Estimates for ideal, clean interfaces

At the estimated r2SCAN+rVV10 level, fcc Co(110) on top of Na(110) shows a work per unit area to separate the interface into two free surfaces of 1.46 J/m2.

At the estimated r2SCAN+rVV10 level, LiOH(001) on top of MgGeP$_2$(001) shows a work per unit area to separate the interface into two free surfaces of 0.19 J/m2.